crystal, space group, system, functional, remark, result
ZrAl3(001) (I4/mmm) on a ZnGa2S4(100) (I-4) substrate, -, -, ML-r2SCAN+rVV10, this method failed a lab check, work of separation 1.41 J/m²
F-43m GaP(110) on R-3c Ba3W2O9(01-12), -, -, ML-r2SCAN+rVV10 with HSE06 band edges, -, valence offset (film less substrate) 3.10 eV
a-InGaTeSe (atomic ratio In:Ga:Te:Se = 19:13:17:51), -, -, ML-r2SCAN+rVV10, a learned potential made the glass, formation energy -0.43 eV/atom
LiAgSn2Te3P6, I-42m, -, ML-r²SCAN, -, bulk modulus 31.6 GPa
AgSb2Se, R-3m, "neutral V_Se, in the selenium-rich limit", ML-r2SCAN+rVV10, -, formation energy 1.14 eV
a-Hf23B8.5Al3.9O64.6, -, -, ML-r²SCAN, a learned potential made the glass, static dielectric constant 14.3
a-SrO on an InP substrate, -, -, ML-r2SCAN with hybrid band edges, a learned potential made the glass; this method failed a lab check, electron barrier 1.62 eV
Zr6N, P-31m, (10-11) surface, ML-r²SCAN, -, surface energy 1.92 J/m²
CuGaO5V, Pnma, -, ML-r²SCAN, -, formation energy -1.91 eV per atom
Cu3Ge(001) (Pmmn) on top of CdS(0001)A (P6_3mc), -, -, ML-r2SCAN+rVV10 with HSE06 band edges, this method failed a lab check, electron barrier 0.55 eV
Fe2O6S, Pnnm, -, ML-r²SCAN, -, electronic permittivity 5.12
Ge2I6Mg, Pa-3, -, "ML-r2SCAN, quasi-harmonic to first order", -, mean linear thermal expansion at 300 K by r2SCAN 27.3 10⁻⁶/K
PbTi3O7(100) (P2_1/m) on GaAs(110) (F-43m), -, -, ML-r2SCAN+rVV10 with HSE06 band edges, -, valence offset (film less substrate) -1.66 eV
AsSc8Se3Te3, R-3m, -, ML-r²SCAN, -, predicted band gap 0.00 eV
AlGaN2, P3m1, "H_i, optimal growth conditions for forming the defect", ML-r2SCAN with HSE06 band edges, further charges may be stable, formation energy with Fermi level in mid gap 2.20 eV
CeO4Tl, C2/c, -, ML-r2SCAN+U, -, predicted band gap 1.45 eV